Machine-learning estimates, not calculations

Formula	Method	Remark	Work of separation [J/m²]
PdGa(110) (P2_13) with a Nb5Se4(110) (I4/m) overlayer	ML-estimated r2SCAN+rVV10	-	1.34
Sr2SnS4(010) (Ama2) with an YPd3(110) (Pm-3m) overlayer	ML-estimated r2SCAN+rVV10	this method failed a lab check: work of separation	1.28